Estimates for ideal, clean interfaces

Ti(0001) (P63/mmc) covered by CoPt(101) (P4/mmm)
functional: ML-r2SCAN+rVV10
ideal work of separation: 5.46 J/m2

ScPd3(111) (Pm-3m) covered by BaAg5(0001) (P6/mmm)
functional: ML-r2SCAN+rVV10
ideal work of separation: 2.63 J/m2

NaHoS2(10-14) (R-3m) covered by Ca(111) (Fm-3m)
functional: ML-r2SCAN+rVV10
remark: this method failed a lab check: work of separation
ideal work of separation: 1.15 J/m2

SiSe2(010) (Ibam) covered by V(110) (Im-3m)
functional: ML-r2SCAN+rVV10
remark: this method failed a lab check: work of separation
ideal work of separation: 2.64 J/m2

Ce(001)/MnP-type NiSi(011)
functional: ML-r2SCAN+rVV10
remark: this method has passed no lab check, and failed one on pairs that react
ideal work of separation: 3.34 J/m2

Re(0001)/rock salt-type ScN(001)
functional: ML-r2SCAN+rVV10
remark: this method failed its lab check
ideal work of separation: 2.06 J/m2

HfO2(10-1) (P21/c) covered by PaIr3(110) (Pm-3m)
functional: ML-r2SCAN+rVV10
remark: this method failed a lab check: work of separation
ideal work of separation: 1.9 J/m2

Ir2Si(001) (Pnma) covered by HfB2(10-11) (P6/mmm)
functional: ML-r2SCAN+rVV10
ideal work of separation: 4 J/m2

Lu(10-11) (P63/mmc) covered by CoSi2(111) (Fm-3m)
functional: ML-r2SCAN+rVV10
ideal work of separation: 3.82 J/m2

P63/mmc C(0001) on P-3m1 HfSe2(0001)
functional: ML-r2SCAN+rVV10
remark: this method failed a lab check: work of separation
ideal work of separation: 0.32 J/m2

Co2AlSi2(11-20) (P-3m1) covered by SrSn(010) (Cmcm)
functional: ML-r2SCAN+rVV10
ideal work of separation: 1.44 J/m2

Pnnm OsAs2(010) on R-3m B6As(01-12)
functional: ML-r2SCAN+rVV10
ideal work of separation: 3.8 J/m2